These calculated values have been blurred a little, so none is exact

Task: estimate the approximate HSE06 result for one Ti atom in place of a host Al atom and one F atom in place of a host O atom side by side in α-Al2O3.
Answer: (0/-2) level measured from the valence band maximum 7.53 eV

Task: estimate the approximate HSE06 result for Li on the Ga sublattice immediately neighbouring substitutional Li on the Ga site in wurtzite GaN (remark: the host may rearrange around Li_Ga–Li_Ga(-1)).
Answer: ε(-1/-3) above the valence band maximum 1.86 eV

Q: What does approximate HSE06 give for interstitial Li in monoclinic HfO2 (remark: some electrons of Li_i(-1) may be the host's own)?
A: The location of ε(+1/-1) above the valence band edge is 5.62 eV.

Task: estimate the approximate HSE06 result for the Mg-on-Ga substitution and the Ca-on-Ga substitution side by side in β-Ga2O3 (remark: the host may rearrange around Ca_Ga–Mg_Ga(+1)).
Answer: transition level for +1/0 relative to the VBM 0.99 eV

Task: estimate the approximate HSE06 result for the H interstitial as a nearest neighbour of the Ti-on-Hf substitution in HfZrO4 (space group Pc) (an ordered alloy).
Answer: -2/-3 ionization level above the VBM 5.67 eV

Q: What does approximate HSE06 give for B on C's site next to P on C's site in 4H-SiC (space group P63mc)?
A: The +1/0 ionization level above the VBM is 0.37 eV.

Task: estimate the approximate HSE06 result for a Cl atom occupying an O site paired with a F_O substitution in monoclinic ZrO2.
Answer: 0/-2 thermodynamic level (from VBM) 4.65 eV

Task: estimate the approximate HSE06 result for one O atom in place of a host N atom adjacent to Sc substituting for Al in wurtzite AlN.
Answer: +1/0 level, VBM-referenced 5.01 eV

Q: What does approximate HSE06 give for C substituting for As paired with the Cu-on-Ga substitution at nearest-neighbour distance in zinc-blende GaAs?
A: The transition level above valence band (-2/-3) is 0.78 eV.

Task: estimate the approximate HSE06 result for the B_Si-Mg_Si complex in low quartz (SiO2) (remark: the host may rearrange around B_Si–Mg_Si(+2)).
Answer: +2/0 level, VBM-referenced 0.5 eV

Q: What does approximate HSE06 give for phosphorus on the silicon site in orthorhombic Si2N2O (remark: some electrons of P_Si(-3) may be the host's own)?
A: The thermodynamic -1/-3 level above the valence band is 5.84 eV.

Task: estimate the approximate HSE06 result for N in place of one S atom in 2H-MoS2.
Answer: ε(0/-1) above the valence band maximum 0.6 eV